Surrogate-model predictions

Crystal; Method; Remark; W_sep [J/m²]
film of Nb(110) on NdZn(100); surrogate r²SCAN+rVV10; -; 2.94
Pd(001) on SrF2(111) (fluorite structure); surrogate r²SCAN+rVV10; this method failed a lab check: a work of adhesion's change between two substrates; 0.62